Approximate values from a learned model for known or invented materials (not simulated directly):

Al(H) alloy at 450 K by ML-DFT (r2SCAN) → Gibbs free energy of grain boundary segregation -0.21 eV
iron in hexagonal close-packed cobalt at 550 K by ML-DFT (r2SCAN) → Gibbs free energy of grain boundary segregation -0.13 eV
Sb in Cu at 400 K by ML-DFT (r2SCAN) → Gibbs free energy of grain boundary segregation -0.75 eV
Ta(Al) alloy at 600 K by ML-DFT (r2SCAN) → Gibbs free energy of grain boundary segregation -0.62 eV
Ni(Cr) alloy at 500 K by ML-DFT (r2SCAN) → Gibbs free energy of grain boundary segregation -0.19 eV
Re in Cu at 450 K by ML-DFT (r2SCAN) → Gibbs free energy of grain boundary segregation -0.27 eV
Pt(Ir) alloy at 900 K by ML-DFT (r2SCAN) → Gibbs free energy of grain boundary segregation 0.05 eV
Cu(Fe) alloy at 700 K by ML-DFT (r2SCAN) → Gibbs free energy of grain boundary segregation -0.14 eV